Surrogate-model predictions

| crystal | functional | remark | interfacial work of separation [J m-2] |
|---|---|---|---|
| cubic Pt(111) deposited on cubic Sc4C3(110) | ML-predicted r2SCAN+rVV10 | this method failed a lab check: work of separation | 3.5 |
| orthorhombic CaSnO3(100) deposited on TiO2(101) [P42/mnm] | ML-predicted r2SCAN+rVV10 | - | 1.2 |
| orthorhombic Co2Si(100) deposited on cubic Ni3Si(110) | ML-predicted r2SCAN+rVV10 | - | 5.4 |
| orthorhombic BaCl2(001) deposited on rhombohedral CaGa2As2(10-14) | ML-predicted r2SCAN+rVV10 | - | 0.5 |
| tetragonal Cs2HgO2(001) deposited on cubic NiO(100) | ML-predicted r2SCAN+rVV10 | - | 0.4 |
| R-3c InF3(10-14) on I-42d SiO2(100) | ML-predicted r2SCAN+rVV10 | - | 2.6 |
| Ni(001) on a Mo2C(110) substrate | ML-predicted r2SCAN+rVV10 | this method has passed no lab check, and failed one on pairs that react | 4.2 |
| monoclinic Nb2Se(100) deposited on monoclinic Pt3Si(11-1) | ML-predicted r2SCAN+rVV10 | - | 2.5 |
| Rh(001) on MgF2(100) (rutile structure) | ML-predicted r2SCAN+rVV10 | this method failed a lab check: a work of adhesion's change between two substrates | 0.6 |
| cubic YAg(100) deposited on tetragonal ZrO2(001) | ML-predicted r2SCAN+rVV10 | this method failed a lab check: work of separation | 2.8 |
| monoclinic TaSe3(10-1) deposited on tetragonal Ti2N(110) | ML-predicted r2SCAN+rVV10 | - | 3.3 |
| Cmcm YGe(010) on Pmmn Cu3Sn(001) | ML-predicted r2SCAN+rVV10 | - | 2.2 |